Machine-learning estimates, not calculations

Compound & Functional & Remark & Work of separation [J/m²] \\
\hline
Fm-3m Co2FeSi(100) on Fm-3m NiSi2(111) & ML-estimated r2SCAN+rVV10 & - & 3.72 \\
cubic BaSnO3(100)/skutterudite IrAs3(100) & ML-estimated r2SCAN+rVV10 & - & 1.54 \\
D0a TaNi3(010)/chalcopyrite AgInTe2(110) & ML-estimated r2SCAN+rVV10 & this method failed a lab check: work of separation & 2.49 \\
hexagonal Ti2GaC(0001)/fcc Cu(100) & ML-estimated r2SCAN+rVV10 & - & 4.4 \\